compound & symmetry & system & functional & remark & result \\
\hline
Ge1 O12 Pu3 Rb2 & R-3m, No. 166 & - & ML-r²SCAN & - & effective mass of holes 6.4 m₀ \\
Sc2BeBSe & P-6m2 & (10-12) surface & ML-r²SCAN & - & vacuum work function 3.23 eV \\
a-Ge30.5Y4.4Ti1.5O50.3N13.4 & - & - & ML-HSE & a learned potential made the glass & estimated energy gap including band tails 3.69 eV \\
Al0.4375Ga0.5625As0.5P0.5/GaAs0.75Sb0.25 on In0.25Al0.75As(001) & - & - & ML-HSE06 + spin-orbit coupling & this method failed a lab check & VBO (Al0.4375Ga0.5625As0.5P0.5 − GaAs0.75Sb0.25) -0.57 eV \\
SrPO3 & P-1 & - & ML-r2SCAN+U & - & shear modulus 26.2 GPa \\
WSi2(110)/monolayer MoTe2 junction & - & - & ML-r2SCAN+rVV10 with HSE06 band edges & this method failed a lab check & electron Schottky barrier 0.55 eV \\
O9 Sr3 Te2 & P6_3/mmc, No. 194 & Br substituting for Te & an ML model of the study of a defect (r2SCAN, against HSE06's band edges, with one trapped carrier's self-interaction removed) & further charges may be stable & defect formation energy at mid-gap under the most favorable growth conditions 3.92 eV \\
Ge8 Hf1 Se24 Sn3 & P1, No. 1 & (010)-oriented surface & ML-r2SCAN+rVV10 & - & surface energy 0.46 J/m² \\
amorphous oxygen-hydrogen (62 at.% O and 38 at.% H, 1.698 g/cc) & - & - & ML-r2SCAN+rVV10 & a learned potential made the glass & Young's modulus E 43.5 GPa \\
B2 Hf2 N1 & R-3m, No. 166 & - & ML-r²SCAN & - & shear modulus 216 GPa \\
F-43m ScNiSb(100)/Pnnm OsP2(101) junction & - & - & ML-r2SCAN+rVV10 with HSE06 band edges & - & VBO (ScNiSb − OsP2) 0.45 eV \\
Fm-3m Al(110)/Fm-3m LiF(100) contact & - & - & ML-r2SCAN+rVV10 with HSE06 band edges & this method failed a lab check & electron Schottky barrier 4.71 eV \\